{"compound": "CaAgP(101̄0) [P6̄2m]/Na₄OI₂(001) [I4/mmm] interface", "method": "ML-r²SCAN+rVV10 with HSE06 band edges", "valence offset (film less substrate) [eV]": 2.9}
{"compound": "interface of In₀.₅Ga₀.₅As₀.₉₃₇₅P₀.₀₆₂₅ with Al₀.₈₇₅Ga₀.₁₂₅Sb on a (110) InP substrate", "method": "ML-HSE06 + spin-orbit coupling", "remark": "this method failed a lab check", "electron barrier from the first layer into the second [eV]": 0.7}
{"compound": "Mg(0001)–monoclinic tungsten trioxide-structured WO₃(010) interface", "method": "ML-r²SCAN+rVV10", "remark": "this method failed a lab check", "work of separation [J/m²]": 2.2}
{"compound": "a-Ti₂₃.₉Al₁₁.₃O₆₄.₈", "method": "ML-r²SCAN with HSE06's shift", "remark": "a learned potential made the glass; this method failed a lab check", "predicted Tauc gap [eV]": 4.1}
{"compound": "SrZn(AsO4)(OH)", "space_group": "P212121", "method": "ML-r²SCAN", "shear modulus [GPa]": 42}
{"compound": "sodium lithium neptunium sulfide NaLiNpS₃", "space_group": "P2₁/m", "system": "V_{S} (q = 0) defect, S-rich", "method": "ML-r²SCAN", "defect formation energy [eV]": 3.2}
{"compound": "Ni-Hf-Pd compound Ni₂HfPd", "space_group": "Fm3̄m", "system": "(110) face", "method": "ML-RPBE", "adsorption energy of O by RPBE [eV]": -1.3}
{"compound": "scandium silver oxide ScAgO₂", "space_group": "R3̄m", "system": "(0001) face", "method": "ML-r²SCAN", "ionization potential [eV]": 4.3}
{"compound": "CaFe₂Si₂O₈", "space_group": "P3̄c1", "method": "ML-r²SCAN", "remark": "without LO-TO splitting", "top optical phonon [cm⁻¹]": 1051}
{"compound": "ScCr2P3O12", "space_group": "Cmc21", "method": "ML-HSE06, on the structure from r²SCAN+U", "electronic permittivity": 3.2}
{"compound": "a-CrGeAsSe (atomic ratio Cr:Ge:As:Se = 14:16:32:38)", "method": "an ML model of a learned potential", "density [g/cm³]": 4.4}
{"compound": "Sr(111)–berlinite-structured AlPO₄(101̄2) interface", "method": "ML-r²SCAN+rVV10", "remark": "this method failed a lab check", "work of separation [J/m²]": 1.1}
{"compound": "a-Zr–Al–O–N (33.1 at.% Zr, 6.3 at.% Al, 30.3 at.% O and 30.3 at.% N)", "method": "ML-r²SCAN with HSE06's shift", "remark": "a learned potential made the glass; this method failed a lab check", "predicted Tauc gap [eV]": 3.1}
{"compound": "Pd-Au-Sn compound Pd₆Au₅Sn", "space_group": "Immm", "method": "ML-HSE", "predicted band gap [eV]": 0.0}
{"compound": "film of PdCoO₂ on CdTe(110)", "method": "ML-r²SCAN with HSE06 band edges", "remark": "this method failed a lab check", "electron barrier [eV]": 0.5}
{"compound": "Li2Ca6Mg3ZrS12", "space_group": "Cm", "method": "ML-r²SCAN+rVV10", "energy of formation [eV per atom]": -2.1}
{"compound": "CoRhGe2", "space_group": "P21/m", "method": "ML-r²SCAN", "mean linear thermal expansion at 300 K [ppm/K]": 11}
{"compound": "V₂AlC(0001) [P6₃/mmc] on a GdTaO₄(001) [P2/c] substrate", "method": "ML-r²SCAN+rVV10 with HSE06 band edges", "remark": "this method failed a lab check; 4f levels left out", "electron barrier [eV]": 1.4}
{"compound": "Hf₃Si₂(110) [P4/mbm]/Sb₂Te₃(0001) [R3̄m] stack", "method": "ML-r²SCAN+rVV10", "remark": "this method failed a lab check", "work of separation [J/m²]": 2.5}
{"compound": "NK₄Ga(NK₃)F₄", "space_group": "C2/m", "method": "ML-HSE", "electronic permittivity": 2.7}
{"compound": "a-P–Al–La–O–N (20.9 at.% P, 12.3 at.% Al, 2.9 at.% La, 41.5 at.% O and 22.4 at.% N)", "method": "ML-r²SCAN", "remark": "a learned potential made the glass", "formation energy [eV/atom]": -2.2}
{"compound": "a-SiC (2.289 g/cm3)", "method": "ML-r²SCAN+rVV10", "remark": "a learned potential made the glass", "Young's modulus [GPa]": 183}
{"compound": "rubidium antimonide RbSb", "space_group": "P2₁/c", "system": "Zr_{Sb} defect", "method": "ML-HSE", "remark": "further charges may be stable", "transition level above valence band (+1/0) [eV]": 0.5}
{"compound": "europium magnesium germanide EuMg₃Ge₃", "space_group": "Cmcm", "method": "ML-r²SCAN", "predicted band gap [eV]": 0.0}